Calculated results with some random noise added

At the approximate HSE06 level, the Y_La-V_O complex in hexagonal La2O3 shows a 0/-2 charge-state transition energy above the VBM of 4.99 eV.